Estimates for ideal, clean interfaces

* Pd(111) with a Hf(0001) overlayer: ML-predicted r2SCAN+rVV10 interface separation energy 5.5 J/m^2